Approximate values from a learned model for real and hypothetical materials (not calculations):

Task: estimate the ML-HSE06 result for the (010) surface of CoSbS in Pca21 (from the bulk band edges).
Answer: ionization potential 5.77 eV

Q: What does ML-r2SCAN give for the (001) facet of Ba4 Cd3 Hf8 O24 Zn1 in #26?
A: The surface energy is 1.22 J/m².

Q: What does ML-r2SCAN give for Ir2 Ru1 V1 in #59?
A: The predicted band gap is 0.00 eV.

Q: What does ML-r2SCAN+rVV10 give for the W(110)–O-terminated PtCoO2(0001) interface (remark: this method failed a lab check)?
A: The work of separation is 4.54 J/m².

Q: What does ML-r2SCAN give for Ag12 Al3 La6 Mg1 Sr2 in #164?
A: The energy of formation is -0.29 eV per atom.

Task: estimate the ML-r2SCAN+rVV10 result for the (100) facet of K2O2·8H2O in #15.
Answer: surface energy 0.30 J/m²

Task: estimate the ML-r2SCAN+rVV10 result for chalcopyrite MgGeSb2.
Answer: mean lattice thermal conductivity with one isotope of each element at 300 K by the Boltzmann equation in r2SCAN 8.5 W/(m K)

Q: What does ML-r2SCAN+rVV10 give for Li1 Rb1 Se3 Zr1 in #11?
A: The mean electron mass is 0.92 electron masses.

Task: estimate the ML-r2SCAN+rVV10 result for the (001) facet of Al1 Hf2 Pt2 Te3 W1 in #2.
Answer: work function 4.59 eV

Task: estimate the ML-HSE06 result for MnZr(BO3)2 in Pmn21.
Answer: predicted band gap 4.70 eV

Task: estimate the ML-r2SCAN result for Ac1 Cl1 F2 O2 in #11.
Answer: energy of formation -2.75 eV per atom

Q: What does ML-HSE06 give for the (20-1) facet of Ge1 K2 Te3 in #12 (from the bulk band edges)?
A: The ionization potential is 4.69 eV.